Estimates from a network trained on simulations for real and hypothetical materials (not first-principles results):

B1 Te4 Y5 (I4/m)
functional: ML-r2SCAN+rVV10
remark: probably metallic, and in good metals electrons carry most of the heat
minimum lattice thermal conductivity: 0.594 W/(m K)

Ag16 Al7 Tm6 (Fm-3m)
functional: ML-r²SCAN
remark: probably metallic, and in good metals electrons carry most of the heat
minimum lattice thermal conductivity: 0.680 W/(m K)

Mn7 Sn2 (P-31m)
functional: ML-r²SCAN
remark: probably metallic, and in good metals electrons carry most of the heat
minimum lattice thermal conductivity: 0.761 W/(m K)

Bi3 Mn2 Mo6 Sr6 Zn6 (P1)
functional: ML-r²SCAN
remark: probably metallic, and in good metals electrons carry most of the heat
minimum lattice thermal conductivity: 0.513 W/(m K)

Pt6 Y1 Zn2 (Fm-3m)
functional: ML-r²SCAN
remark: probably metallic, and in good metals electrons carry most of the heat
minimum lattice thermal conductivity: 0.688 W/(m K)

Ba5 Hf3 Mg1 Mn8 Ti1 (P6/mmm)
functional: ML-r²SCAN
remark: probably metallic, and in good metals electrons carry most of the heat
minimum lattice thermal conductivity: 0.421 W/(m K)

B1 Cu1 O5 Pa1 (P3_221)
functional: ML-r²SCAN
minimum lattice thermal conductivity: 1.28 W/(m K)

Ag2 P1 Pt8 (C2/m)
functional: ML-r²SCAN
remark: probably metallic, and in good metals electrons carry most of the heat
minimum lattice thermal conductivity: 0.642 W/(m K)

Hf3Al (P63/mmc)
functional: ML-r²SCAN
remark: probably metallic, and in good metals electrons carry most of the heat
minimum lattice thermal conductivity: 0.667 W/(m K)

Lu3 O12 Sc4 Sm1 (Pm)
functional: ML-r²SCAN
minimum lattice thermal conductivity: 1.42 W/(m K)

AgSThN (P-42m)
functional: ML-r²SCAN
minimum lattice thermal conductivity: 0.659 W/(m K)

In1 O1 S2 Zr1 (F-43m)
functional: ML-r2SCAN+rVV10
remark: probably metallic, and in good metals electrons carry most of the heat
minimum lattice thermal conductivity: 0.792 W/(m K)